Estimated by a model fitted to DFT

ScSe (100) [Fm-3m] on a ScB2 (0001) [P6/mmm] substrate; ML-estimated r²SCAN+rVV10; work of separation: 3.32 J/m²
SrIn2O4 (101) [Pnma] on a HfSe2 (0001) [P-3m1] substrate; ML-estimated r²SCAN+rVV10; work of separation: 0.27 J/m²
WTe2 (001) [Pmn21] on a Hf2Te (100) [C2/m] substrate; ML-estimated r²SCAN+rVV10; work of separation: 0.76 J/m²
HfB2 (11-20) [P6/mmm] on a Nb3Au (100) [Pm-3n] substrate; ML-estimated r²SCAN+rVV10; work of separation: 4.95 J/m²